Estimates for ideal, clean interfaces

Within estimated r2SCAN+rVV10, P4mm PbTiO3(210) on I-42d AgAlTe2(110) is found to have a W<sub>sep</sub> of 1.03 J m⁻².

Pnma SrH2(100) on Fm-3m KF(100) was studied in estimated r2SCAN+rVV10, where its W<sub>sep</sub> equals 0.45 J m⁻².

fcc Ni(110) grown on cubic NbC(100) was studied in estimated r2SCAN+rVV10, where its W<sub>sep</sub> equals 3.03 J m⁻².

rhombohedral Sb(0001) grown on cubic YH<sub>2</sub>(111) was studied in estimated r2SCAN+rVV10, where its W<sub>sep</sub> equals 0.82 J m⁻².

Within estimated r2SCAN+rVV10, hexagonal PtSb(10-10) grown on tetragonal Ta<sub>3</sub>B<sub>2</sub>(111) is found to have a W<sub>sep</sub> of 3.05 J m⁻².

Within estimated r2SCAN+rVV10, rhombohedral AlF<sub>3</sub>(01-12) grown on cubic CsPbF<sub>3</sub>(110) is found to have a W<sub>sep</sub> of 1.06 J m⁻².

Fd-3m TiW(110) [bcc (110)] on Fm-3m LaSe(100) was studied in estimated r2SCAN+rVV10, where its W<sub>sep</sub> equals 1.96 J m⁻².

cubic GaAs(111)A grown on cubic ZnSe(111)A was studied in estimated r2SCAN+rVV10, where its W<sub>sep</sub> equals 0.77 J m⁻².

tetragonal Ir<sub>3</sub>Si(101) grown on orthorhombic InS(010) was studied in estimated r2SCAN+rVV10 (remark: this method failed a lab check: work of separation), where its W<sub>sep</sub> equals 2.24 J m⁻².

hexagonal Tb(10-11) grown on rhombohedral RbLuO<sub>2</sub>(10-14) was studied in estimated r2SCAN+rVV10 (remark: this method failed a lab check: work of separation), where its W<sub>sep</sub> equals 1.04 J m⁻².

Within estimated r2SCAN+rVV10, hexagonal ZnS(0001)A grown on orthorhombic Y<sub>3</sub>TaO<sub>7</sub>(110) is found to have a W<sub>sep</sub> of 1.11 J m⁻².

Within estimated r2SCAN+rVV10, cubic V<sub>3</sub>Sb(111) grown on rhombohedral Pt<sub>2</sub>Te<sub>3</sub>(0001) is found to have a W<sub>sep</sub> of 2.32 J m⁻².

Within estimated r2SCAN+rVV10, rock-salt KH(110) grown on cubic SrTiO<sub>3</sub>(100) is found to have a W<sub>sep</sub> of 1.37 J m⁻².

fcc Pt(100) grown on cubic MgSe<sub>2</sub>(110) was studied in estimated r2SCAN+rVV10 (remark: this method failed a lab check: work of separation), where its W<sub>sep</sub> equals 2.39 J m⁻².

Within estimated r2SCAN+rVV10, Pm-3m YbIn(110) on I41/amd TiO2(101) (remark: this method failed a lab check: work of separation) is found to have a W<sub>sep</sub> of 1.77 J m⁻².

Pm-3m RuAl(100) on F-43m CdSe(110) was studied in estimated r2SCAN+rVV10 (remark: this method failed a lab check: work of separation), where its W<sub>sep</sub> equals 2.51 J m⁻².

cubic BaNbO<sub>3</sub>(100) grown on pyrite-type PtAs<sub>2</sub>(100) was studied in estimated r2SCAN+rVV10 (remark: this method failed a lab check: work of separation), where its W<sub>sep</sub> equals 1.83 J m⁻².

Within estimated r2SCAN+rVV10, rhombohedral IrF<sub>3</sub>(10-14) grown on cubic K<sub>2</sub>SnCl<sub>6</sub>(110) is found to have a W<sub>sep</sub> of 1.2 J m⁻².

Within estimated r2SCAN+rVV10, fcc Au(100) grown on L12 Ni<sub>3</sub>Si(110) is found to have a W<sub>sep</sub> of 3.27 J m⁻².

orthorhombic Co<sub>2</sub>Si(001) grown on fcc Ag(110) was studied in estimated r2SCAN+rVV10, where its W<sub>sep</sub> equals 2.34 J m⁻².

P-6m2 TaN(11-20) on Pm-3m MgAg(100) was studied in estimated r2SCAN+rVV10, where its W<sub>sep</sub> equals 2.51 J m⁻².

Within estimated r2SCAN+rVV10, orthorhombic PdSi(111) grown on rhombohedral Ti<sub>5</sub>Al<sub>2</sub>C<sub>3</sub>(0001) is found to have a W<sub>sep</sub> of 4.42 J m⁻².

cubic TaIr<sub>3</sub>(110) grown on orthorhombic Sb<sub>2</sub>Se<sub>3</sub>(101) was studied in estimated r2SCAN+rVV10 (remark: this method failed a lab check: work of separation), where its W<sub>sep</sub> equals 2.78 J m⁻².

Within estimated r2SCAN+rVV10, hexagonal LiPd(0001) grown on tetragonal TaO<sub>2</sub>(100) is found to have a W<sub>sep</sub> of 1.58 J m⁻².